# Properties predicted by machine learning (not simulated directly)

With ML-r2SCAN, we obtain for Mn solute in Ir at 800 K an intergranular segregation free energy of -0.14 eV.

Calculations on Ca solute in Ru at 750 K with ML-r2SCAN yield an intergranular segregation free energy of -1.13 eV.

With ML-r2SCAN, we obtain for As solute in Al at 700 K an intergranular segregation free energy of -0.47 eV.

Calculations on Mn solute in W at 850 K with ML-r2SCAN yield an intergranular segregation free energy of -0.62 eV.

With ML-r2SCAN, we obtain for Se in Cu at 500 K an intergranular segregation free energy of -0.83 eV.

Calculations on Zr in Pt at 650 K with ML-r2SCAN yield an intergranular segregation free energy of -0.17 eV.

Calculations on N solute in Ni at 500 K with ML-r2SCAN yield an intergranular segregation free energy of -0.89 eV.

Calculations on Tc solute in Co at 600 K with ML-r2SCAN yield an intergranular segregation free energy of -0.24 eV.

Calculations on Bi solute in Ag at 600 K with ML-r2SCAN yield an intergranular segregation free energy of -0.33 eV.

Calculations on O solute in W at 450 K with ML-r2SCAN yield an intergranular segregation free energy of -3.15 eV.

With ML-r2SCAN, we obtain for Be solute in Ti at 850 K an intergranular segregation free energy of -0.38 eV.

Calculations on I in Al at 750 K with ML-r2SCAN yield an intergranular segregation free energy of -1.77 eV.

Calculations on I solute in Pt at 400 K with ML-r2SCAN yield an intergranular segregation free energy of -1.11 eV.

Calculations on Ba solute in Au at 750 K with ML-r2SCAN yield an intergranular segregation free energy of -1.60 eV.

Calculations on Tc solute in Ti at 550 K with ML-r2SCAN yield an intergranular segregation free energy of -0.44 eV.

Calculations on Ba solute in Ti at 450 K with ML-r2SCAN yield an intergranular segregation free energy of -0.65 eV.